At the ML-r²SCAN level, Cu alloyed with N (T = 650 K) shows a free energy of segregation to grain boundaries of -0.6 eV.
According to ML-r²SCAN, Cu alloyed with Mg (T = 900 K) has a free energy of segregation to grain boundaries of -0.4 eV.
According to ML-r²SCAN, Hg in Pt at 750 K has a free energy of segregation to grain boundaries of -0.3 eV.
At the ML-r²SCAN level, Sn solute in hcp Co at 650 K shows a free energy of segregation to grain boundaries of -0.6 eV.
At the ML-r²SCAN level, Ta alloyed with Te (T = 700 K) shows a free energy of segregation to grain boundaries of -0.9 eV.
At the ML-r²SCAN level, Zn in W at 500 K shows a free energy of segregation to grain boundaries of -0.9 eV.
According to ML-r²SCAN, Mg in Ru at 400 K has a free energy of segregation to grain boundaries of -0.6 eV.
According to ML-r²SCAN, Pd alloyed with H (T = 500 K) has a free energy of segregation to grain boundaries of -0.1 eV.